Estimated by a model fitted to DFT

surrogate r2SCAN run on SnO2 (space group P42/mnm), interstitially diffusing Co, q = +1, rutile finished: hopping barrier for long-range diffusion = 0.57 eV
ML-r2SCAN run on ZrO2 (space group P42/nmc), mobile interstitial Co [+1], tetragonal finished: long-range migration barrier = 2 eV
ML-predicted HSE06 run on theta-Al2O3, Si_Al-Si_Al complex (remark: shallow levels aren't counted) finished: depth of the 0/-2 level below the CBM = 0.04 eV
surrogate HSE06 run on m-HfO2, Se on O's site next to Sn on Hf's site finished: binding energy (Fermi level at mid-gap) = 0.61 eV
surrogate HSE06 run on SiGe, ordered as zinc blende (the real alloy is random), 1NN complex of Ag on the Ge sublattice with B at a site normally held by Si finished: pair binding energy for a Fermi level at mid-gap = 0.15 eV
ML-predicted HSE06 run on wurtzite AlN, substitutional Sc on the Al sublattice paired with Zr substituting for Al (remark: shallow levels aren't counted) finished: thermodynamic charge transition level (0/-1) from the valence band = 5.01 eV
ML-predicted HSE06 run on cubic Sc2O3, C replacing a Sc atom paired with Ta in place of one Sc atom (remark: shallow levels aren't counted) finished: transition level for +3/+1 relative to the VBM = 3.75 eV
ML-predicted r2SCAN run on zinc-blende ZnSe, F_Se-V_Se pair in the +1 charge state finished: activation energy for migration = 2.23 eV